| compound | space group | method | E$_g$ (r2SCAN+SOC) [eV] |
|---|---|---|---|
| InCd$_2$LiS$_4$ | I$\bar{4}$2m | ML-r2SCAN + SOC | 2.16 |
| Fe3S2F5 | Pnma | ML-r2SCAN + SOC | 0.84 |
| Ag2Na2CeTe4 | C222 | ML-r2SCAN + SOC | 0.15 |
| Si$_8$H$_8$Se$_2$O$_4$ | P$\bar{1}$ | ML-r2SCAN + SOC | 3.25 |